Estimates for ideal, clean interfaces

{"formula": "P-6m2 GaSe(0001) on R-3m KLaO2(0001)", "xc": "surrogate r2SCAN+rVV10", "work of separation [J/m²]": 0.2}
{"formula": "zirconium trisulfide (001) (P2_1/m)/boron(11-20) (R-3m) stack", "xc": "surrogate r2SCAN+rVV10", "work of separation [J/m²]": 1.86}
{"formula": "strontium hafnate (001) with a titanium nitride (001) overlayer", "xc": "surrogate r2SCAN+rVV10", "remark": "this method failed a lab check: a work of adhesion's change between two substrates", "work of separation [J/m²]": 1.17}
{"formula": "nickel germanide (001) (Pnma)/lithium chloride (100) (Fm-3m) stack", "xc": "surrogate r2SCAN+rVV10", "remark": "this method failed a lab check: work of separation", "work of separation [J/m²]": 0.3}
{"formula": "La(001) on LaOBr(001) (matlockite structure)", "xc": "surrogate r2SCAN+rVV10", "remark": "this method failed a lab check: a work of adhesion's change between two substrates", "work of separation [J/m²]": 0.62}
{"formula": "PtCoO2(01-12) (R-3m)/zinc gallate (110) (Fd-3m) stack", "xc": "surrogate r2SCAN+rVV10", "remark": "this method failed a lab check: work of separation", "work of separation [J/m²]": 1.39}
{"formula": "aluminum antimonide (110) (F-43m)/carbon(110) (Fd-3m) stack", "xc": "surrogate r2SCAN+rVV10", "work of separation [J/m²]": 2.99}
{"formula": "Bi2Te2S(0001) (R-3m)/Ag2BaSnSe4(010) (I222) stack", "xc": "surrogate r2SCAN+rVV10", "work of separation [J/m²]": 0.25}
{"formula": "I4/mmm TaNi2(001) on P63/mcm Hf5Si3(10-10)", "xc": "surrogate r2SCAN+rVV10", "work of separation [J/m²]": 4.74}
{"formula": "platinum digermanide (110) (Pnnm)/thorium monoselenide (100) (Fm-3m) stack", "xc": "surrogate r2SCAN+rVV10", "work of separation [J/m²]": 1.68}
{"formula": "tin(110) (I4_1/amd)/vanadium(110) (Im-3m) stack", "xc": "surrogate r2SCAN+rVV10", "work of separation [J/m²]": 2.83}
{"formula": "Ni5Ge3(100) (C2)/yttrium platinum antimonide (100) (F-43m) stack", "xc": "surrogate r2SCAN+rVV10", "remark": "this method failed a lab check: work of separation", "work of separation [J/m²]": 2.6}
{"formula": "lanthanum oxyselenide (0001) (P-3m1)/barium orthoplumbate (112) (I4/mmm) stack", "xc": "surrogate r2SCAN+rVV10", "work of separation [J/m²]": 1.15}
{"formula": "hafnium carbide (100) (Fm-3m)/tantalum monoboride (010) (Cmcm) stack", "xc": "surrogate r2SCAN+rVV10", "work of separation [J/m²]": 6.05}
{"formula": "tantalum nitride (100) (Fm-3m)/BaAg5(0001) (P6/mmm) stack", "xc": "surrogate r2SCAN+rVV10", "work of separation [J/m²]": 1.46}
{"formula": "Fd-3m ZrMo2(110) on Fm-3m Rh(111)", "xc": "surrogate r2SCAN+rVV10", "work of separation [J/m²]": 5.38}
{"formula": "dimolybdenum nitride (001) with a strontium(111) overlayer", "xc": "surrogate r2SCAN+rVV10", "remark": "this method has passed no lab check, and failed one on pairs that react", "work of separation [J/m²]": 1.7}
{"formula": "tin(101) (I4_1/amd)/cobalt aluminide (111) (Pm-3m) stack", "xc": "surrogate r2SCAN+rVV10", "work of separation [J/m²]": 3.41}
{"formula": "Nb2AlC(0001) (P6_3/mmc)/BaMg2Bi2(0001) (P-3m1) stack", "xc": "surrogate r2SCAN+rVV10", "remark": "this method failed a lab check: work of separation", "work of separation [J/m²]": 2.15}
{"formula": "Cu3Au(100) (Pm-3m)/MgAg(100) (Pm-3m) stack", "xc": "surrogate r2SCAN+rVV10", "work of separation [J/m²]": 2.47}
{"formula": "lead titanate (100) (P4mm)/boron nitride (0001) (P6_3/mmc) stack", "xc": "surrogate r2SCAN+rVV10", "work of separation [J/m²]": 0.43}
{"formula": "AuZn(110) (Pm-3m)/tantalum monoboride (001) (Cmcm) stack", "xc": "surrogate r2SCAN+rVV10", "work of separation [J/m²]": 3.3}
{"formula": "IrGe(101) (Pnma)/RbDyS2(0001) (R-3m) stack", "xc": "surrogate r2SCAN+rVV10", "remark": "this method failed a lab check: work of separation", "work of separation [J/m²]": 0.43}
{"formula": "tin niobate (100) (C2/c)/molybdenum diselenide (0001) (P6_3/mmc) stack", "xc": "surrogate r2SCAN+rVV10", "work of separation [J/m²]": 0.24}